# Machine-learning estimates for real and hypothetical materials (not simulated directly)

* KMgZrF7 (P21/c, No. 14): ML-r²SCAN hole eff. mass 33 m_0
* Sr3LaMn2W2O12 (P1, No. 1): ML-r2SCAN+U hole eff. mass 6.5 m_0
* Bi2O(SO4)2 (P-1, No. 2): ML-r²SCAN hole eff. mass 4.4 m_0
* Zn4B2S7 (R3, No. 146): ML-r²SCAN hole eff. mass 1.55 m_0
* SrCoOS (P1): ML-r²SCAN hole eff. mass 7.0 m_0
* Cs2Fe2ZrMo6O24 (P-1, No. 2): ML-r2SCAN+U+rVV10 hole eff. mass 22.7 m_0
* Na2W2O7 (C2): ML-r²SCAN hole eff. mass 3.8 m_0
* Cd(CH4N2O)2(OCN)2 (P-1): ML-r2SCAN+rVV10 hole eff. mass 8.5 m_0